compound	method	remark	hole injection barrier [eV]
ZrTe2 (0001) contact to SrBi2O4 (100)	ML-r²SCAN+rVV10 with HSE06 band edges	this method failed a lab check	0.80
CoSi (100) contact to ThCu2P2 (0001)	ML-r²SCAN+rVV10 with HSE06 band edges	this method failed a lab check	0.38
Ni2Si (100) contact to SiO2 (001) (I-42d)	ML-r²SCAN+rVV10 with HSE06 band edges	this method failed a lab check	4.23
Bi (0001) contact to CuInSe2 (101)	ML-r²SCAN+rVV10 with HSE06 band edges	this method failed a lab check	0.73